A machine-learned model estimated all of the following values to approximate the stated functional; they are not calculations or measurements. Some random noise has been added.

Within the ML-r²SCAN approximation, the relaxed interfacial work of separation for 4H-type SiC(10$\bar{1}$0) covered first with an amount of Mg equivalent to 0.23 ML and then with Rh(001) (remark: not checked against measurements) takes the value 3.2 J/m².
The ML-r²SCAN result for the relaxed work of separation (cost per unit area of detaching the film, with the impurity on the more favourable face) of ZnO(10$\bar{1}$0) coated with Cu(001), with 1/3 ML of B at the boundary (remark: not checked against measurements) is 2.1 J/m².
For the Bi(0001)/Ti$_2$N(111) junction incorporating 13.2 atoms of O per square nanometre (remark: this method has passed no lab check, and failed one on pairs that react), ML-r2SCAN+rVV10 gives the relaxed work of separation (impurity left on the energetically preferred surface) as about 0.37 J/m².
ML-r2SCAN+rVV10 predicts the work of separation (relaxed, with the impurity staying on whichever surface gives the lower energy) for RuAl(110)/Re-terminated ReB$_2$(0001) with 11.8 atoms/nm² of C between film and substrate (remark: this method has passed no lab check, and failed one on pairs that react) to be 4.11 J/m².
The entry for Pd(111) deposited over 9.5 Si atoms per square nanometre on PtCoO$_2$(11$\bar{2}$0) (remark: this method has passed no lab check, and failed one on pairs that react) records the ML-r2SCAN+rVV10 work of separation (relaxed separated slabs minus the joined interface, per unit area, with the impurity on its preferred side) as 3.0 J/m².
This section concerns SnO$_2$(110) covered first with C at 11.6 atoms per nm² and then with Ag(001) (remark: this method failed a lab check: a work of adhesion's change between two substrates), whose work of separation in ML-r2SCAN+rVV10 is 0.8 J/m².
The ML-r2SCAN+rVV10 result for the relaxed film-substrate work of separation of Ti-terminated Ti$_5$Si$_3$(10$\bar{1}$1) covered first with S at 6.6 atoms per nm² and then with Ag(111) (remark: this method has passed no lab check, and failed one on pairs that react) is 0.7 J/m².
For the interfacial work of separation (both surfaces relaxed, impurity retained by the one that binds it more strongly) of a layer of Cu(111) on a substrate of α-cristobalite-type SiO$_2$(101) with an amount of O equivalent to 0.62 ML sandwiched between them (remark: this method failed a lab check: a work of adhesion's change between two substrates), ML-r2SCAN+rVV10 yields 0.3 J/m².
Going by ML-r²SCAN, the work of adhesion (energy per area to part the interface into relaxed surfaces, leaving the impurity where the energy is lower) for TiN(001) in contact with Ta-terminated Ta$_2$AlC(0001) across an interface containing 0.45 ML of Cr (remark: not checked against measurements) should be 3.0 J/m².
If you need the work of separation after relaxation for Fe(110) in contact with NiGe(210) across an interface containing C at 11.0 atoms per nm² (remark: not checked against measurements), ML-r²SCAN gives 1.8 J/m².
